Machine-learning estimates, not calculations

{"compound": "monoclinic HfO2", "system": "Ni at a site normally held by Hf paired with In substituting for Hf at nearest-neighbour distance", "method": "estimated HSE06", "binding energy (positive if they attract) (Fermi level at the conduction band's bottom) [eV]": -0.4}
{"compound": "sapphire (Al2O3)", "system": "nearest-neighbour pair of an interstitial Cu atom and a single Sc atom replacing Al", "method": "ML-HSE06", "energy lowering upon pairing, Sc_Al(0) + Cu_i(-1) → Sc_Al–Cu_i(-1) [eV]": 1.26}
{"compound": "4H-SiC", "system": "complex of a Ni_C substitution and a Sb_Si substitution", "method": "estimated HSE06", "energy gain upon Ni_C(-1) + Sb_Si(+1) → Ni_C–Sb_Si(0) [eV]": 0.94}